| crystal | space group | system | method | four phonon percent of heat carrying phonons scattering |
|---|---|---|---|---|
| Sr4LiLuMg2U2O14 | P2_1/m | for T = 300 K | ML-r²SCAN | 10.5 |